# ML estimates for real and hypothetical materials

With ML-r²SCAN+U+rVV10, we obtain for K2CuCoBr6 (P-1) an estimated band-gap energy of 0.37 eV.
With ML-r2SCAN, we obtain for Sc4Si (P21/m) an estimated band-gap energy of 0.00 eV.
Calculations on Ti3Rh4In (R-3m, #166) with ML-r2SCAN yield an estimated band-gap energy of 0.00 eV.
Calculations on Sr9Mg3Mo4N16 (P-42m, #111) with ML-r2SCAN yield an estimated band-gap energy of 2.05 eV.
With ML-r2SCAN, we obtain for ZnAlAsS (R3m) an estimated band-gap energy of 1.87 eV.
Calculations on La2AlWN5 (P-1, #2) with ML-r²SCAN+rVV10 yield an estimated band-gap energy of 2.04 eV.
With ML-r2SCAN, we obtain for SiBCl7 (R3, #146) an estimated band-gap energy of 5.56 eV.
Calculations on SrNiZnSi2 (I-4m2, #119) with ML-r2SCAN yield an estimated band-gap energy of 0.00 eV.
With ML-r2SCAN, we obtain for BaMg2AgIn (I4mm, #107) an estimated band-gap energy of 0.00 eV.
With ML-r2SCAN, we obtain for chalcopyrite BeSiP2 an estimated band-gap energy of 1.47 eV.
With ML-r2SCAN, we obtain for Mg3Sn2Pd3Au4 (P-6m2, #187) an estimated band-gap energy of 0.00 eV.
Calculations on Ac2InZn2 (I4/mmm, #139) with ML-r²SCAN+rVV10 yield an estimated band-gap energy of 0.00 eV.
With ML-PBEsol, we obtain for ThCu2Ge2 (I4/mmm, #139) an estimated band-gap energy of 0.00 eV.
Calculations on Sc3LaCd4 (P4/mmm, #123) with ML-r2SCAN yield an estimated band-gap energy of 0.00 eV.
Calculations on Cu4Sc3O8 (R3) with ML-r²SCAN+U yield an estimated band-gap energy of 0.32 eV.
With ML-r²SCAN+rVV10, we obtain for InCoS (P213, #198) an estimated band-gap energy of 0.15 eV.
With ML-r2SCAN, we obtain for Ca9Mg4InAg4 (Pmm2, #25) an estimated band-gap energy of 0.00 eV.
Calculations on Ba6La12Yb (R-3) with ML-r2SCAN yield an estimated band-gap energy of 0.00 eV.
With ML-r2SCAN, we obtain for PdAg4Au7 (P-3m1, #164) an estimated band-gap energy of 0.00 eV.
With ML-r2SCAN, we obtain for Y5AlZn6B3Mo2 (Pm, #6) an estimated band-gap energy of 0.00 eV.
Calculations on ScZrMn4 (F-43m) with ML-revTPSS yield an estimated band-gap energy of 0.00 eV.
With ML-r2SCAN, we obtain for Sc2WFeOs4B2 (P4/mbm) an estimated band-gap energy of 0.00 eV.
With ML-r²SCAN+U, we obtain for Na2Zr(AsO4)(CO3) (P21/m, #11) an estimated band-gap energy of 3.66 eV.
With ML-r2SCAN, we obtain for PtRhIr2 (Amm2, #38) an estimated band-gap energy of 0.00 eV.